Output of a DFT surrogate for real and hypothetical materials

With an ML model of a dielectric-dependent hybrid + SOC, we obtain for the SrZr₀.₂₅Sn₀.₇₅O₃/CaZrO₃ interface grown on SrHfO₃(001) (remark: this method failed a lab check) a ΔE_v (SrZr₀.₂₅Sn₀.₇₅O₃ relative to CaZrO₃) of -0.2 eV.
With ML-r2SCAN, we obtain for PdCu on 4H-SiC(0001) a γ_int of 0.9 J m⁻².
With ML-r2SCAN, we obtain for NaPO3 [Fd-3m] an effective mass (holes) of 3.1 m0.
With ML-r2SCAN, we obtain for orthorhombic Zr₅₄Os₁₇ [Immm] a modulus of elasticity in shear of 49 GPa.